Q: What does ML-r²SCAN give for Os and Y on each other's sites in skutterudite YOs4P12 (charge: 0)?
A: The energy cost of swapping two nearby atoms is 6.02 eV.